Estimates for ideal, clean interfaces

Calculations on tetragonal BaTiO₃ (110) covered by tetragonal AgInS₂ (101) with estimated r2SCAN+rVV10 yield an ideal work of separation of 0.73 J/m². With estimated r2SCAN+rVV10, we obtain for rhombohedral Sr₃V₂O₈ (01-12) covered by cubic TbHg (100) (remark: this method failed a lab check: work of separation) an ideal work of separation of 1.46 J/m². With estimated r2SCAN+rVV10, we obtain for F-43m CdSe(110) on P63/mmc K3Bi(0001) an ideal work of separation of 0.57 J/m². With estimated r2SCAN+rVV10, we obtain for tetragonal Ta₅Si₃ (211) covered by cubic Mo (110) an ideal work of separation of 4.84 J/m². Calculations on Pm-3m BaSnO3(110) on P-3m1 SrMg2Sb2(0001) with estimated r2SCAN+rVV10 yield an ideal work of separation of 1.17 J/m². With estimated r2SCAN+rVV10, we obtain for orthorhombic CsS (101) covered by cubic YSe (100) (remark: this method failed a lab check: work of separation) an ideal work of separation of 0.7 J/m². With estimated r2SCAN+rVV10, we obtain for cubic CaSe (100) covered by orthorhombic Sr₃P₄ (100) an ideal work of separation of 0.83 J/m². With estimated r2SCAN+rVV10, we obtain for P6/mmm NbAu2(10-10) on I-4 ZnIn2Te4(100) (remark: this method failed a lab check: work of separation) an ideal work of separation of 1.88 J/m². With estimated r2SCAN+rVV10, we obtain for Cmcm YSi(010) on P63/m Nb3Te4(10-10) an ideal work of separation of 1.84 J/m². With estimated r2SCAN+rVV10, we obtain for tetragonal HfO₂ (100) covered by cubic Lu₂Sn₂O₇ (110) an ideal work of separation of 2.04 J/m². With estimated r2SCAN+rVV10, we obtain for cubic ZnGa₂O₄ (100) covered by cubic NiAl (110) (remark: this method failed a lab check: work of separation) an ideal work of separation of 1.82 J/m². With estimated r2SCAN+rVV10, we obtain for trigonal SrZn₂P₂ (10-11) covered by cubic Fe (100) (remark: this method failed a lab check: work of separation) an ideal work of separation of 2.44 J/m². Calculations on Fm-3m NdSe(100) on I4/mmm HfH2(101) with estimated r2SCAN+rVV10 yield an ideal work of separation of 1.2 J/m². With estimated r2SCAN+rVV10, we obtain for orthorhombic Cs₂P₃ (001) covered by hexagonal Ti (0001) (remark: this method failed a lab check: work of separation) an ideal work of separation of 0.35 J/m². With estimated r2SCAN+rVV10, we obtain for Nb(110) on Si3N4(0001) (β-silicon nitride structure) (remark: this method failed its lab check) an ideal work of separation of 3.4 J/m². Calculations on P42/mnm ZnF2(110) on Ibam Ba2ZnAs2(010) with estimated r2SCAN+rVV10 yield an ideal work of separation of 0.86 J/m².